Estimated by a model fitted to DFT

[ML-r²SCAN+rVV10] hexagonal Ru(10-10) with a cubic LaSn₃(111) overlayer: work of separation = 3.28 J/m²
[ML-r²SCAN+rVV10] trigonal SrMg₂Bi₂(10-11) with a cubic InSb(100) overlayer: work of separation = 0.6 J/m²
[ML-r²SCAN+rVV10] Be(0001) on Y2Si2O7(110) (thortveitite structure) (remark: this method failed a lab check: a work of adhesion's change between two substrates): work of separation = 0.92 J/m²
[ML-r²SCAN+rVV10] orthorhombic PtGe(101) with a tetragonal NbP(001) overlayer: work of separation = 3.74 J/m²
[ML-r²SCAN+rVV10] trigonal Sm₂O₂S(01-11) with an orthorhombic PtGe(001) overlayer (remark: this method failed a lab check: work of separation): work of separation = 0.9 J/m²
[ML-r²SCAN+rVV10] fcc Th(111) with a cubic MgAu(100) overlayer: work of separation = 2.75 J/m²
[ML-r²SCAN+rVV10] tetragonal BaTiO₃(210) with a tetragonal Th₂N₂Te(103) overlayer: work of separation = 1.94 J/m²
[ML-r²SCAN+rVV10] P63/mmc Ti3SiC2(0001) on Fm-3m NdN(100) (remark: this method failed a lab check: work of separation): work of separation = 2.52 J/m²
[ML-r²SCAN+rVV10] Fd-3m ZrW2(110) on Pnma YAlO3(100) (remark: this method failed a lab check: work of separation): work of separation = 2.46 J/m²
[ML-r²SCAN+rVV10] cubic PbSe(100) with an orthorhombic BaTiO₃(100) overlayer: work of separation = 0.58 J/m²
[ML-r²SCAN+rVV10] orthorhombic CaAg(010) with a cubic LaPb₃(110) overlayer: work of separation = 1.56 J/m²
[ML-r²SCAN+rVV10] C2/m TaTe2(20-1) on Pnma Ca2Si(001) (remark: this method failed a lab check: work of separation): work of separation = 1.02 J/m²